| Formula | Space group | System | Method | Remark | Result |
|---|---|---|---|---|---|
| interface of MgSe with In0.5625Ga0.4375As0.75P0.25 on InP(110) | - | - | ML-HSE06 with spin–orbit coupling | this method failed a lab check | hole barrier from the first layer into the second -1.8 eV |
| interface of PbZrO3 with Ba0.5Sr0.5Zr0.25Sn0.75O3 on SrSnO3(001) | - | - | an ML model of a dielectric-dependent hybrid with spin–orbit coupling | this method failed a lab check | hole barrier from the first layer into the second 1.5 eV |
| P63/mcm Zr5Si3(10-11) on R-3m MgCN2(11-20) | - | - | ML-r2SCAN+rVV10 | this method failed a lab check | work of separation 1.3 J/m² |
| tetragonal Pd2LaLi4 | P4_2/mnm, no. 136 | - | ML-r2SCAN meta-GGA | - | formation energy -0.4 eV/atom |
| orthorhombic Al5IrCuBa | Imm2, no. 44 | - | ML-r2SCAN meta-GGA | - | estimated band gap 0.0 eV |
| amorphous Sc70Ti30 oxide | - | - | ML-r2SCAN+rVV10 | a learned potential made the glass | Young's modulus 135 GPa |
| cubic Co2MnW | Fm-3m, no. 225 | (111)-oriented surface | ML-r2SCAN meta-GGA | - | work function 4.1 eV |
| W3Ga/a-ZrO2 | - | - | ML-r2SCAN meta-GGA | a learned potential made the glass; this method failed a lab check | effective work function 4.1 eV |
| interface of InxGa1−xSb (x = 0.25) with MgSe1−xTex (x = 0.3125) on GaSb(001) | - | - | ML-HSE06 with spin–orbit coupling | this method failed a lab check | hole barrier from the first layer into the second 1.9 eV |
| orthorhombic Pd2Ti15Se18 | Imm2, no. 44 | - | ML-r2SCAN meta-GGA | - | resistivity at 300 K 189 μΩ cm |
| amorphous As0.32Sb0.19Se0.49 | - | - | ML-HSE06 hybrid DFT | a learned potential made the glass | estimated gap without tail states 1.9 eV |
| Pd2HfAl | Fm-3m | (111) surface | ML-r2SCAN meta-GGA | - | work function 4.7 eV |
| monoclinic Zn5Ta | P2/m, no. 10 | (001)-oriented surface | ML-r2SCAN meta-GGA | - | adsorption energy of H2O by r2SCAN -0.4 eV |
| triclinic Al2NdGe6N11 | P-1, no. 2 | - | ML-r2SCAN meta-GGA | - | hole mass 2.7 m_e |
| monoclinic TiSc2Cs2Se6 | C2/m, no. 12 | - | ML-HSE06 hybrid DFT | - | estimated band gap 1.4 eV |
| orthorhombic Hf6SiN4 | Cmcm, no. 63 | - | ML-r2SCAN meta-GGA | - | bulk modulus 227 GPa |
| Pt(001) on YOF(0001) (rhombohedral oxyfluoride structure) | - | - | ML-r2SCAN+rVV10 with HSE06 band edges | - | electron barrier 4.3 eV |
| tetragonal Mo9FeCr3V3Nb16 | P4/mmm, no. 123 | (103)-oriented surface | ML-r2SCAN meta-GGA | - | surface energy 2.7 J/m2 |
| triclinic Sn5Y6Ba3Se20 | P-1, no. 2 | (001)-oriented surface | ML-r2SCAN+D4 | - | ionization potential 5.3 eV |
| Ca2As2O7 | C2/c | - | ML-HSE06 hybrid DFT | - | estimated band gap 5.7 eV |
| monoclinic V2CrAg2S6 | C2/m, no. 12 | S_{V} | ML-HSE06 hybrid DFT | further charges may be stable | transition level above valence band (+1/0) 0.5 eV |
| amorphous As0.08Se0.73S0.19 | - | - | ML-r2SCAN+rVV10 | a learned potential made the glass | density 3.8 g/cm³ |
| orthorhombic Al2Cu2O5 | Ima2, no. 46 | - | ML-HSE06 hybrid DFT | - | static dielectric constant 10 |
| hexagonal MgCs6S4 | P6_3mc, no. 186 | - | ML-r2SCAN+rVV10 | - | hole mass 4 m_e |
| orthorhombic perovskite-structured LaScO3 (100) covered by CuZn (110) | - | - | ML-r2SCAN+rVV10 with HSE06 band edges | - | electron barrier 2.5 eV |
| amorphous SiTiScOxNy (Si:Ti:Sc = 88:8:4, O:N = 90:10) | - | - | an ML model of a learned potential | - | density 2.4 g/cm³ |
| orthorhombic perovskite YScO3 (001) covered by cubic FeNi3 (111) | - | - | ML-r2SCAN+rVV10 | this method failed a lab check | work of separation 1.8 J/m² |
| fluorite-structured NiSi2 (110) covered by Ir (111) | - | - | ML-r2SCAN+rVV10 | this method failed a lab check | work of separation 4.4 J/m² |
| monoclinic GeMoO5 | C2/c, no. 15 | (010)-oriented surface | ML-r2SCAN meta-GGA | - | surface energy 0.4 J/m2 |
| hexagonal Rh2RuInSc2Zr2 | P-6m2, no. 187 | - | ML-r2SCAN meta-GGA | - | resistivity at 300 K 49 μΩ cm |
| rhombohedral Zr8S13Cl | R3, no. 146 | (11-23)-oriented surface | ML-r2SCAN+rVV10 | - | work function 4.8 eV |
| K3SiTe3 | C2/m | - | ML-r2SCAN+rVV10 | - | estimated band gap 2.2 eV |